Approximate values from a learned model for possibly hypothetical materials (not calculations):

[ML-r2SCAN] MoP2S2 [No. 156]: high-frequency dielectric constant ε_∞ (r2SCAN) = 10.1
[ML-r2SCAN and r2SCAN+rVV10] Bi2O2S4Sr3 [No. 2]: electronic part of the relative permittivity (ε_el) = 6.36